Estimated by a model fitted to DFT

formula  symmetry  case  method  remark  result
quartz (silica)  P3₂21  H-P pair (Hᵢ–P(Si))  ML-estimated HSE06  shallow levels aren't counted  trap level Et − Ev (0/2+) 3.31 eV
monoclinic zirconia  P2₁/c  Ti-Mn pair (Ti(Zr)–Mn(Zr))  estimated HSE06  shallow levels aren't counted  trap level Et − Ev (3-/2-) 4.16 eV